ML-DFT (r2SCAN) predicts that CdPdF6 (space group R-3) has an optical dielectric constant of 3.1. ML-HSE06, on the structure from r²SCANh gives SbGaO3 (space group Pcca) an ε∞ (HSE06) of 4.3. ML-hybrid DFT (HSE06) gives ordered Rb0.75Na0.25AlTe2 (space group P2) an optical dielectric constant of 5.1. ML-hybrid DFT (HSE06) predicts that MgZnSeO (space group Fd-3m) has an optical dielectric constant of 5.5. ML-hybrid DFT (HSE06) predicts that Nb2Ga3Se8S2 (space group P1) has an optical dielectric constant of 7.3. ML-DFT (r2SCAN) gives C7H8Cl3N (space group P21/c) a high-frequency dielectric constant ε∞ (r2SCAN) of 2.9. ML-DFT (r2SCAN) gives BaZn3(CO3)4 (space group P1) an optical dielectric constant of 3.0. ML-hybrid DFT (HSE06) predicts that CaYAuSe3 (space group Cmcm) has an optical dielectric constant of 7.4. ML-hybrid DFT (HSE06) gives AlNb3O6 (space group P6_322) an optical dielectric constant of 8. ML-r²SCAN+U predicts that TaVO5 (space group Pnma) has an optical dielectric constant of 4.3. ML-DFT (r2SCAN) predicts that Ca5Te4S (space group P3m1) has a high-frequency dielectric constant ε∞ (r2SCAN) of 4.3. ML-hybrid DFT (HSE06) predicts that SrAg2SnF8 (space group C2/m) has an optical dielectric constant of 2.3. ML-HSE06, on the structure from r²SCAN+rVV10 predicts that BaGa2Bi2 (space group P2_1/c) has an ε∞ (HSE06) of 18. ML-DFT (r2SCAN) predicts that Li6Si3NiSnO12 (space group Cmcm) has an optical dielectric constant of 2.9. ML-hybrid DFT (HSE06) predicts that BaNi2As2O8 (space group R-3) has an optical dielectric constant of 3.3. ML-DFT (r2SCAN) predicts that Hf3Zn3WO6(PO4)2 (space group Pm) has an optical dielectric constant of 4.1. ML-DFT (r2SCAN) predicts that RbLiZrSe3 (space group P21/m) has a high-frequency dielectric constant ε∞ (r2SCAN) of 5.9. ML-DFT (r2SCAN) gives CsKCaI3Br (space group Pnma) an optical dielectric constant of 3.0. ML-DFT (r2SCAN) predicts that V2SeO8 (space group Pmmn) has an optical dielectric constant of 4.9. ML-r²SCAN+U and HSE06 predicts that Sr2Mn(OH)6 (space group P2_1/c) has an optical dielectric constant of 2.8. ML-HSE06, on the structure from r²SCAN+rVV10 gives FrNa2PS4 (space group I-42m) an ε∞ (HSE06) of 3.5. ML-hybrid DFT (HSE06) predicts that PAgS (space group P1) has an optical dielectric constant of 8.0. ML-DFT (r2SCAN) gives MgAl2Te4 (space group I-4) a high-frequency dielectric constant ε∞ (r2SCAN) of 6.3. ML-hybrid DFT (HSE06) gives Cu2Zn3S4 (space group P-4m2) an optical dielectric constant of 6.0.